Learned estimates of DFT results.

With ML-r2SCAN, we obtain for La5O4F7 (11-1) (#5) a surface energy σ of 0.69 J/m2.
Calculations on a W antisite on the S site in W5Se4S6O20 (#15) with ML-DD-RSH-CAM (remark: further charges may be stable) yield a (+/0) donor level above the valence band of 1.55 eV.
Calculations on a-TiO2-ZrO2-MgO (27 mol% ZrO2 and 25 mol% MgO, balance TiO2) with ML-r2SCAN+rVV10 (remark: a learned potential made the glass) yield a formation energy per atom (E_form) of -3.36 eV/atom.
With ML-r2SCAN+rVV10, we obtain for a-Nb2O5-TiO2-Y2O3 (46.2 mol% TiO2 and 6.9 mol% Y2O3, balance Nb2O5) (remark: a learned potential made the glass) a Young modulus of 86 GPa.
Calculations on Y3Ag4Zn (#229) with ML-r2SCAN yield a formation energy from the elements of -0.25 eV/atom.
With ML-r2SCAN with HSE06 band edges, we obtain for an As atom occupying a Ge lattice site in Na4GeO4 (#2) (remark: further charges may be stable) a (+/0) donor level above the valence band of 3.68 eV.
With ML-r2SCAN+rVV10, we obtain for Ag5PdSe6 (#12) a plasma energy ħω_p of 3.57 eV.
With ML-r2SCAN+rVV10, we obtain for ZnBeTe2 (#115) (remark: without LO-TO splitting) an ω_max(Γ) of 469 1/cm.
Calculations on Sn0.6Hf0.4O2/monolayer MoS2 with ML-r2SCAN with hybrid band edges (remark: a learned potential made the glass; this method failed a lab check) yield a CBO (Sn0.6Hf0.4O2 − MoS2) of -0.21 eV.
Calculations on NaNiPaSe3 (#63) with ML-r2SCAN yield a shear modulus of 18.3 GPa.
With ML-HSE06, we obtain for Na2Li2NiPb3O9 (P-1) a formation energy from the elements of -1.26 eV/atom.
Calculations on SnV2O6 (Pnnm) with ML-r2SCAN+U yield a bulk modulus B of 199 GPa.